Within ML-HSE, Ca2BeAs2(121) surface (space group Ibam, #72) (from the bulk band edges) is found to have a CBM depth below vacuum of 2.24 eV. CuMgFe(SeO4)3 (space group R3c, #161) was studied in ML-r2SCAN+U, where its magnetic moment per atom equals 0.005 Bohr magnetons per atom. Within ML-r²SCAN, Pd9CuSb2 (space group P4/mmm, #123) is found to have a density ρ of 11.3 g/cm3. MnW3Ga (space group P21/m) was studied in ML-r²SCAN, where its absolute spin polarisation at the Fermi level equals 0.0 %. Within ML-r2SCAN+rVV10, the Ni(111)–B-terminated rhombohedral MoB2-type MoB2(0001) interface (remark: this method failed a lab check) is found to have a W_adh (upper limit 2 × metal surface energy) of 4.25 J/m^2. Within ML-r2SCAN+U shifted to the HSE06 gap, SrMo2O5 (space group Cmcm, #63) is found to have a RI at 589 nm of 2.05. Within ML-r²SCAN, bismuth disulfide (space group P21/c, #14) is found to have a hole-polaron mass m_pol of 0.63 m₀. ScFeZn2 (space group Fm-3m, #225) was studied in ML-r²SCAN, where its maximum atomic magnetic moment μ_max equals 2.71 μB.